Surrogate-model predictions

According to ML-predicted r2SCAN+rVV10, cubic HfMo₂(100) on tetragonal AgGaS₂(101) (remark: this method failed a lab check: work of separation) has a work of separation per unit area of 2.9 J/m^2.

According to ML-predicted r2SCAN+rVV10, trigonal TiSe₂(0001) on hexagonal CaAgAs(0001) (remark: this method failed a lab check: work of separation) has a work of separation per unit area of 0.8 J/m^2.

According to ML-predicted r2SCAN+rVV10, monoclinic NbSe₃(001) on cubic Co₂MnGa(110) has a work of separation per unit area of 1.7 J/m^2.

According to ML-predicted r2SCAN+rVV10, hexagonal TaGe₂(101̄0) on tetragonal V₃B₂(110) has a work of separation per unit area of 4.3 J/m^2.

According to ML-predicted r2SCAN+rVV10, cubic V(110) on rhombohedral KTbS₂(101̄4) (remark: this method failed a lab check: work of separation) has a work of separation per unit area of 2.1 J/m^2.

According to ML-predicted r2SCAN+rVV10, cubic PtIn₂(111) on orthorhombic ZrTe₅(010) has a work of separation per unit area of 0.5 J/m^2.

According to ML-predicted r2SCAN+rVV10, cubic Ag(111) on orthorhombic Y₄C₅(010) has a work of separation per unit area of 1.9 J/m^2.

According to ML-predicted r2SCAN+rVV10, cubic SrO(100) on cubic TlBr(110) has a work of separation per unit area of 0.5 J/m^2.

At the ML-predicted r2SCAN+rVV10 level, rhombohedral MgTiO₃(0001) on SiO₂(101) (I4̄2d) shows a work of separation per unit area of 1.2 J/m^2.

At the ML-predicted r2SCAN+rVV10 level, cubic LaNi₂(111) on tetragonal TiAl₃(001) shows a work of separation per unit area of 2.6 J/m^2.

According to ML-predicted r2SCAN+rVV10, the Li(110)/Mo₂N(100) (anti-anatase type) interface (remark: this method has passed no lab check, and failed one on pairs that react) has an interface separation energy of 2.3 J/m^2.

According to ML-predicted r2SCAN+rVV10, hexagonal Ti₂InN(101̄0) on orthorhombic BaZnOS(110) (remark: this method failed a lab check: work of separation) has a work of separation per unit area of 1.7 J/m^2.